These calculated values have been blurred a little, so none is exact

At the approximate HSE06 level, one Mg atom in place of a host Al atom adjacent to Si substituting for Al in θ-Al2O3 shows a E(0/-2) − E_VBM of 6.56 eV.
According to approximate HSE06, a Zn atom occupying a Ga site next to a Li interstitial in β-Ga2O3 has a ε(+1/0) referenced to the valence band edge of 0.35 eV.
At the approximate HSE06 level, In in place of one Hf atom next to an extra, interstitial H atom in monoclinic HfO2 in P21/c shows a (0/-2) level measured from the valence band maximum of 4.77 eV.
At the approximate HSE06 level, the first-neighbour pair formed by one O atom in place of a host N atom and a single Ti atom replacing Al in wurtzite AlN shows a thermodynamic +2/+1 level above the valence band of 2.42 eV.
At the approximate HSE06 level, a complex of Cl on the O site and a H atom at an interstitial site in monoclinic ZrO2 shows a 0/-1 ionization level above the VBM of 4.09 eV.
According to approximate HSE06, the Li_Mg-N_O complex in rock-salt MgO has a transition level above valence band (0/-1) of 0.81 eV.
According to approximate HSE06, a complex of manganese substituting for gallium and sulfur replacing a nitrogen atom in wurtzite GaN in P63mc has a +2/+1 charge-state transition energy above the VBM of 0.03 eV.
According to approximate HSE06, the nearest-neighbour configuration of the Cl-on-C substitution and substitutional B on the Si site in 4H-SiC has a +1/0 level relative to the VBM of 2.85 eV.